Properties predicted by machine learning

| Compound | Functional | Remark | Result |
|---|---|---|---|
| 1L WSe₂–a-Si₀.₈Zn₀.₂O₂.₁ interface | ML-r2SCAN with hybrid band edges | a learned potential made the glass; this method failed a lab check | CBM of Si₀.₈Zn₀.₂O₂.₁ relative to WSe₂ 1.39 eV |
| amorphous Lu0.9Ca0.1O1.24N0.14 on 4H-SiC | ML-r2SCAN with hybrid band edges | a learned potential made the glass; this method failed a lab check | CBM of Lu₀.₉Ca₀.₁O₁.₂₄N₀.₁₄ relative to 4H-SiC -0.12 eV |
| amorphous Zn0.9Hf0.1O1.1 on Si3Ge | ML-r2SCAN with hybrid band edges | a learned potential made the glass; this method failed a lab check | CBM of Zn₀.₉Hf₀.₁O₁.₁ relative to Si₃Ge -0.41 eV |
| 1L MoTe₂–a-Mg₀.₇Ta₀.₃O₁.₄₅ interface | ML-r2SCAN with hybrid band edges | a learned potential made the glass; this method failed a lab check | CBM of Mg₀.₇Ta₀.₃O₁.₄₅ relative to MoTe₂ 2.25 eV |